Estimated by a model fitted to DFT

## β-Ga$_2$O$_3$ in C2/m, No. 12, defect pair of zinc on the gallium site and interstitial oxygen
estimated HSE06 hybrid DFT results
binding energy (Zn$_{Ga}^{-1}$ + O$_{i}^{-2}$ ⇌ (Zn$_{Ga}$–O$_{i}$)$^{-3}$, isolated defects minus complex): -0.63 eV

## cubic diamond (C), defect pair of sulfur at a substitutional site and vanadium at a substitutional site
surrogate HSE06 hybrid DFT results
binding energy (E$_F$ = E$_v$ + E$_g$/2, isolated defects minus complex): 2.38 eV